Calculated results with some random noise added

α-quartz SiO2, Mg on Si's site next to Mg on Si's site; approximate HSE06 (remark: Mg_Si–Mg_Si(-3) may not be converged; Mg_Si–Mg_Si(-4) may not be converged; Mg_Si–Mg_Si can rearrange into a lower defect); transition level above valence band (-3/-4) 4.66 eV